Surrogate-model predictions

Formula; Symmetry; System; Functional; Remark; Result
m-HfO2; -; O_i defect as a nearest neighbour of an interstitial K atom; ML-predicted HSE06; -; binding energy (positive if they attract) (K_i(+1) + O_i(0) → K_i–O_i(+1)) 0.29 eV
4H-SiC; -; first-neighbour pair formed by one Mg atom in place of a host Si atom and substitutional Te on the C site; ML-HSE06; -; equilibrium binding energy at mid-gap 2.63 eV
wurtzite GaN; P63mc; extra Fe atom between lattice sites with the Br_N substitutional defect as its nearest neighbour; surrogate HSE06; -; complex binding energy for total charge +2 0.16 eV
Al2O3; R-3c; migration of interstitial Ru, corundum, charge +4; estimated r2SCAN; -; migration energy 4.46 eV
hafnon, HfSiO4; -; Al on Hf's site next to Ga on Si's site; surrogate HSE06; shallow levels aren't counted; ε(0/-1) − E_V 1.15 eV
wurtzite ZnO; P63mc; C substituting for O adjacent to Lu at a site normally held by Zn; ML-estimated HSE06; -; binding energy (positive if they attract) (between neutral defects) 1.19 eV
zinc-blende InP; F-43m; F_P-La_In complex; ML-HSE06; shallow levels aren't counted; +2/+1 level relative to the VBM 0.84 eV
quartz-type GeO2; -; P_Ge-Sn_Ge complex; ML-estimated HSE06; shallow levels aren't counted; +1/-1 thermodynamic level (from VBM) 4.86 eV
germanium; -; nearest-neighbour pair of Mn at an interstitial site and a single Al atom replacing Ge; estimated HSE06; -; binding energy for E_F pinned at the valence band's top 0.89 eV
rutile TiO2; -; nearest-neighbor pair of interstitial lithium and tungsten replacing a titanium atom; surrogate HSE06; -; association energy for W_Ti(-1) + Li_i(+1) → W_Ti–Li_i(0) 0.1 eV
InGaAs2; P-4m2; migration of interstitial iodine, ordered zinc-blende, charge -1; estimated r2SCAN; -; rate-limiting migration barrier 0.79 eV
bromellite (BeO); -; Cl on O's site next to Mo on Be's site; estimated HSE06; shallow levels aren't counted; +1/0 thermodynamic level (from VBM) 6.8 eV
β-Si3N4; -; complex of the Ti-on-Si substitution and one I atom in place of a host N atom at nearest-neighbour separation; ML-estimated HSE06; -; binding energy of the neutral pair 1.92 eV
silicon; -; complex of a vacant Si site and Mn at an interstitial site at nearest-neighbour separation; ML-estimated HSE06; -; binding energy of the -1 complex 2.93 eV
wurtzite AlN; -; nearest-neighbour configuration of substitutional W on the Al site and the Nb-on-Al substitution; ML-HSE06; shallow levels aren't counted; transition level above valence band (+4/+3) 1.46 eV
C-type Sc2O3; -; Mg on Sc's site next to interstitial Li; ML-predicted HSE06; -; binding energy (attraction positive) for Mg_Sc(0) + Li_i(+1) → Mg_Sc–Li_i(+1) 0.3 eV
cubic ZnTe; -; complex of aluminum at a zinc site and a Si_Zn substitution; estimated HSE06; -; defect-pair binding energy for Al_Zn(+1) + Si_Zn(-2) → Al_Zn–Si_Zn(-1) 0.76 eV
zircon-type ZrSiO4; -; substitutional phosphorus on the oxygen sublattice beside a carbon atom occupying a silicon site; ML-estimated HSE06; -; pair binding energy (C_Si(-2) + P_O(-1) → C_Si–P_O(-3)) 0.5 eV
Hf0.5Zr0.5O2 in hafnia's polar orthorhombic form, with Hf and Zr in alternate (001) planes; -; single Mg atom replacing Zr with the Mg-on-Zr substitution as its nearest neighbour; surrogate HSE06; shallow levels aren't counted; energy of the -2/-4 transition above the valence band top 1.86 eV
2H-WSe2; P63/mmc; interstitial H atom next to the Co interstitial; ML-estimated HSE06; shallow levels aren't counted; ε(+2/+1) − E_V 0.77 eV
β-Ga2O3; -; Sr_Ga with a neighbouring V_Ga, q = -4; ML-predicted r2SCAN; -; diffusion barrier 2.38 eV
baddeleyite (ZrO2); -; first-neighbour pair formed by an interstitial Mn atom and one Be atom in place of a host Zr atom; estimated HSE06; shallow levels aren't counted; transition level for -1/-2 relative to the VBM 4.28 eV
cubic BN; -; Se on the N sublattice next to Mo substituting for B; surrogate HSE06; -; binding energy (positive if they attract) (between neutral defects) 2.66 eV
diamond; -; Ni-on-C substitution immediately neighbouring a single Si atom replacing C; estimated HSE06; -; binding energy (positive if they attract) (Ni_C(-1) + Si_C(0) → Ni_C–Si_C(-1)) -0.55 eV
CaF2; Fm-3m; migration of interstitial Sn, fluorite-type, charge 0; ML-estimated HSE06; -; rate-limiting migration barrier 0.83 eV
bixbyite In2O3; -; nearest-neighbor pair of a vacancy on the oxygen site and sulfur in place of one oxygen atom; estimated HSE06; shallow levels aren't counted; transition level above valence band (+8/+4) 0.23 eV
fluorite-type NiSi2; -; B_Ni with a neighbouring V_Ni; estimated r2SCAN; -; rate-limiting migration barrier 2.69 eV
α-quartz SiO2; -; Zr on the Si site beside a Cu atom occupying a Si site; surrogate HSE06; shallow levels aren't counted; (-1/-2) level measured from the valence band maximum 3.86 eV
TiC; -; Zr substituting C and migrating via a C vacancy, rock-salt; ML-r2SCAN; -; kinetic barrier to long-range diffusion 5.2 eV
zinc-blende CdTe; -; interstitial Mn atoms in charge state 0; estimated r2SCAN; -; migration barrier 0.37 eV
SnO; -; mobile interstitial La [+3], tetragonal; ML-estimated r2SCAN; -; rate-limiting migration barrier 1.12 eV
crystalline InGaZnO4, with Ga and Zn ordered in rows; -; B on In's site next to P on Ga's site; ML-HSE06; shallow levels aren't counted; transition level above valence band (+2/0) 2.9 eV